Estimated by a model fitted to DFT

PdTe2 (0001) (P-3m1)/BaS3 (101) (P-421m) stack
functional: ML-predicted r²SCAN+rVV10
remark: this method failed a lab check: work of separation
work of separation per unit area: 0.4 J m⁻²

V (100) (Im-3m)/RuO2 (110) (P42/mnm) stack
functional: ML-predicted r²SCAN+rVV10
work of separation per unit area: 5.2 J m⁻²

MgAu (100) (Pm-3m)/Mo2N (100) (I41/amd) stack
functional: ML-predicted r²SCAN+rVV10
work of separation per unit area: 2.3 J m⁻²

Im-3m Ta(110) on Pnma LaGaO3(100)
functional: ML-predicted r²SCAN+rVV10
remark: this method failed a lab check: work of separation
work of separation per unit area: 2.9 J m⁻²

TaN (10-10) (P-6m2)/Cu2SiS3 (010) (Cc) stack
functional: ML-predicted r²SCAN+rVV10
remark: this method failed a lab check: work of separation
work of separation per unit area: 0.6 J m⁻²

SrTiO3 (110) (Pm-3m)/KF (100) (Fm-3m) stack
functional: ML-predicted r²SCAN+rVV10
work of separation per unit area: 0.4 J m⁻²

Mo2C (101) (Pbcn)/TaN (10-11) (P-62m) stack
functional: ML-predicted r²SCAN+rVV10
work of separation per unit area: 3.8 J m⁻²

ErMg (111) (Pm-3m)/ZrSe3 (001) (P21/m) stack
functional: ML-predicted r²SCAN+rVV10
remark: this method failed a lab check: work of separation
work of separation per unit area: 2.6 J m⁻²